Estimates for ideal, clean interfaces

formula  theory  remark  result
orthorhombic BaCl₂ (001) with a hexagonal Mg (0001) overlayer  estimated r²SCAN+rVV10  this method failed a lab check: work of separation  work of separation (WoS) 0.3 J/m²
rhombohedral CsICl₂ (101̄1) with a tetragonal NiF₂ (100) overlayer  estimated r²SCAN+rVV10  -  work of separation (WoS) 0.2 J/m²
tetragonal MnPt (101) with a tetragonal TiAl₃ (101) overlayer  estimated r²SCAN+rVV10  -  work of separation (WoS) 3.5 J/m²
orthorhombic LaLuO₃ (001) with a cubic Co (111) overlayer  estimated r²SCAN+rVV10  this method failed a lab check: work of separation  work of separation (WoS) 1.6 J/m²
cubic SiC₂N₄ (110) with a monoclinic NbAs₂ (001) overlayer  estimated r²SCAN+rVV10  this method failed a lab check: work of separation  work of separation (WoS) 0.9 J/m²
cubic LaZn (110) with a hexagonal Ni₃N (101̄1) overlayer  estimated r²SCAN+rVV10  -  work of separation (WoS) 3.6 J/m²
rhombohedral RbLuSe₂ (101̄4) with an orthorhombic Sc₂S₃ (001) overlayer  estimated r²SCAN+rVV10  -  work of separation (WoS) 0.6 J/m²
tetragonal TiAl (001) with a cubic PrPt₂ (110) overlayer  estimated r²SCAN+rVV10  -  work of separation (WoS) 4.3 J/m²
orthorhombic W₂C (101) with a cubic LaH₂ (111) overlayer  estimated r²SCAN+rVV10  -  work of separation (WoS) 2.8 J/m²
I-42d ZnGeAs2(110) on Pnma BaCO3(001)  estimated r²SCAN+rVV10  -  work of separation (WoS) 0.3 J/m²
Fe2P-structured Pd₂Si (0001)/Mg (0001) interface  estimated r²SCAN+rVV10  this method has passed no lab check, and failed one on pairs that react  interfacial cleavage energy 2.4 J/m²
cubic NdHg (111) with a cubic MgAg (111) overlayer  estimated r²SCAN+rVV10  -  work of separation (WoS) 1.9 J/m²